Estimated by a model fitted to DFT

| compound | space group | case | method | remark | result |
|---|---|---|---|---|---|
| wurtzite AlN | - | single Cl interstitial with the C_N substitutional defect as its nearest neighbour | ML-predicted HSE06 | shallow levels aren't counted | thermodynamic +2/+1 level above the valence band 0.31 eV |
| monoclinic HfO2 | P21/c | Cd on Hf's site next to interstitial F | ML-estimated HSE06 | shallow levels aren't counted | 0/-1 level, VBM-referenced 0.88 eV |
| bulk 2H-MoS2 | - | Mg at a site normally held by Mo adjacent to La substituting for Mo | ML-HSE06 | shallow levels aren't counted | thermodynamic -1/-2 level above the valence band 0.73 eV |
| ZrSiO4 | I41/amd | Ga substituting for Zr with P substituting for Si as its nearest neighbour | ML-predicted HSE06 | shallow levels aren't counted | (+1/0) level measured from the valence band maximum 0.38 eV |
| theta-Al2O3 | C2/m | Zr_Al-Mn_i pair | surrogate HSE06 | shallow levels aren't counted | thermodynamic +4/+3 level above the valence band 0.69 eV |
| wurtzite GaN | P63mc | C_N-N_i pair | ML-predicted HSE06 | shallow levels aren't counted | +4/+3 charge-state transition energy above the VBM 0.33 eV |
| α-quartz GeO2 | - | 1NN complex of Mg on the Ge sublattice with Na occupying one Ge site | estimated HSE06 | shallow levels aren't counted | ε(+1/0) − E_V 1.61 eV |
| c-BAs | - | hydrogen interstitial paired with interstitial potassium | ML-predicted HSE06 | shallow levels aren't counted | location of ε(+1/0) above the valence band edge 0.29 eV |
| Si2N2O | Cmc21 | Sn on Si's site next to interstitial Li | ML-HSE06 | shallow levels aren't counted | thermodynamic +1/-1 level above the valence band 3.83 eV |
| bixbyite In2O3 | - | interstitial In atom adjacent to the Be interstitial | estimated HSE06 | shallow levels aren't counted | transition level above valence band (+2/+1) 2.41 eV |
| bulk 2H-WSe2 | - | C_W-P_Se pair | estimated HSE06 | shallow levels aren't counted | -1/-2 level, VBM-referenced 1.18 eV |
| silicon | - | P_Si substitutional defect with one Fe atom in an interstitial position as its nearest neighbour | surrogate HSE06 | shallow levels aren't counted | energy of the +1/0 transition above the valence band top 1.12 eV |
| diamond-cubic Ge | Fd-3m | nearest-neighbor pair of a Ti atom occupying a Ge site and F substituting for Ge | ML-predicted HSE06 | shallow levels aren't counted | 0/-1 ionization level above the VBM 0.49 eV |
| 4H-SiC | P63mc | one Cl atom in place of a host C atom paired with one Sc atom in place of a host Si atom at nearest-neighbour distance | ML-estimated HSE06 | shallow levels aren't counted | (+1/0) level measured from the valence band maximum 2.6 eV |
| h-BN | P63/mmc | Ga on B's site next to Sr on B's site | ML-estimated HSE06 | shallow levels aren't counted | (+1/0) level measured from the valence band maximum 1.67 eV |
| tungstenite (WS2) | P63/mmc | In on W's site next to Sc on W's site | ML-predicted HSE06 | shallow levels aren't counted | E(-1/-2) − E_VBM 0.39 eV |
| C-type Y2O3 | - | silicon replacing an oxygen atom paired with strontium in place of one yttrium atom | surrogate HSE06 | shallow levels aren't counted | -1/-2 charge-state transition energy above the VBM 3.87 eV |
| monoclinic Ga2O3 | - | Ti occupying one Ga site and Fe at a site normally held by Ga on neighbouring sites | ML-HSE06 | shallow levels aren't counted | E(+2/+1) − E_VBM 0.35 eV |
| monoclinic ZrO2 | - | first-neighbour pair formed by one Sr atom in place of a host Zr atom and the C-on-Zr substitution | estimated HSE06 | shallow levels aren't counted | -4/-6 ionization level above the VBM 5.21 eV |
| wurtzite BeO | P63mc | nearest-neighbour configuration of substitutional Ta on the Be site and Ga at a site normally held by O | estimated HSE06 | shallow levels aren't counted | location of ε(+5/+4) above the valence band edge 1.29 eV |
| HfZrO4 | Pc | 1NN complex of the Te_O substitutional defect with W substituting for Zr, an ordered alloy | ML-predicted HSE06 | shallow levels aren't counted | ε(+4/+2) above the valence band maximum 1.53 eV |
| cubic Sc2O3 | - | nearest-neighbour configuration of the H_i defect and Nb occupying one Sc site | surrogate HSE06 | shallow levels aren't counted | +3/+1 level relative to the VBM 2.96 eV |
| InGaZnO4 | P2/m | Cd-on-In substitution and substitutional Be on the In site on neighbouring sites, an ordered alloy | surrogate HSE06 | shallow levels aren't counted | transition level above valence band (+1/0) 0.38 eV |
| CuAu-I ordered InGaAs2 | P-4m2 | Mo on the Ga sublattice and substitutional S on the As site on neighbouring sites, an ordered alloy | surrogate HSE06 | shallow levels aren't counted | transition level above valence band (+2/+1) 0.07 eV |
| B1 MgO | - | Hf substituting for Mg and the F_i defect side by side | surrogate HSE06 | shallow levels aren't counted | ε(+2/+1) above the valence band maximum 0.2 eV |
| fluorite CaF2 | - | F on the Ca site next to Si substituting for Ca | ML-estimated HSE06 | shallow levels aren't counted | +2/+1 level, VBM-referenced 3.66 eV |
| diamond (carbon) | - | interstitial vanadium atom adjacent to an interstitial Na atom | estimated HSE06 | shallow levels aren't counted | ε(3+/2+) − Ev 1.04 eV |
| anatase TiO2 | I41/amd | Ni_i defect with a vacancy on the Ti sublattice as its nearest neighbour | ML-estimated HSE06 | shallow levels aren't counted | ε(+2/-2) − E_V 1.62 eV |
| wurtzite ZnO | - | Be on Zn's site next to P on O's site | ML-predicted HSE06 | shallow levels aren't counted | thermodynamic 0/-1 level above the valence band 1.76 eV |
| zinc-blende CdTe | - | interstitial nickel beside sodium substituting for cadmium | ML-HSE06 | shallow levels aren't counted | ε(+1/0) referenced to the valence band edge 0.69 eV |
| β-Si3N4 | P63/m | lanthanum on the silicon site beside gallium on the silicon site | ML-predicted HSE06 | shallow levels aren't counted | location of ε(+1/0) above the valence band edge 0.34 eV |
| cuprite (Cu2O) | - | Ca in place of one Cu atom next to Zr replacing a Cu atom | surrogate HSE06 | shallow levels aren't counted | thermodynamic +2/+1 level above the valence band 1.14 eV |